According to ML-HSE06 + SOC, the interface of Zn<sub>x</sub>Cd<sub>1−x</sub>Se (x = 0.4375) with GaAs<sub>1−x</sub>Sb<sub>x</sub> (x = 0.75), strained to In<sub>0.25</sub>Ga<sub>0.75</sub>As (001) (remark: this method failed a lab check) has a hole barrier from the first layer into the second of -1.5 eV.